Estimates, from a fitted model

ML-estimated bulk modulus [GPa]
SbPSe₂O₈ (P4₂/mnm, No. 136) 37.0
Pr-Ni-Zn compound PrNi₂Zn₂ 89
CsBaF3 36.6
As₂IrO₇ 81
AlCsO8Si3 (I4/m) 62
Mn-Ni compound Mn₃Ni 100
La-Fe-Zn compound LaFe₄Zn₁₂ 100
copper rhodium oxide Cu₂RhO₃ 160
Mo₂As₂O₃ 88
YSi4 92
hafnium iron oxide HfFe₂O₅ 182
scandium oxide ScO 173
mercury lanthanum telluride HgLa₂Te₄ (Fd-3m, No. 227) 44.0
lead sodium oxide Pb₀.₉₅Na₀.₀₅O 28.6
platinum antimonide Pt₅Sb₃ 156
Pr₆Hf₆CdGa₂O₂₅ 165
LiFe₀.₂Mn₀.₈PO₄ 92
V₀.₁₉₃₂Ge₀.₇₄Sb₀.₀₁₆₈O₂ 73
cadmium telluride Cd₂Te₃ 29.7
VH4C4ClO6 18.8
LaSb₁₂Rh₄ 96
Ag3BiTe2Se 31.7
Mo-Mg-Rh compound MoMgRh 160
TcH₄S₃.₂NO₀.₈ 15.2
scandium zirconium fluoride Sc₀.₉Zr₀.₁F₃.₄ 68
iron carbide FeC₂ 225
C₃H₅NO₈Sb 19.3
calcium iron oxide Ca₀.₇₇Fe₀.₂₃O 120
Ca0.2Sc2Co0.8O4 181
Pt-Ni compound Pt₀.₇Ni₀.₃ 252
YAlAu 102
samarium oxide Sm₁₆O₃ (R-3m, No. 166) 55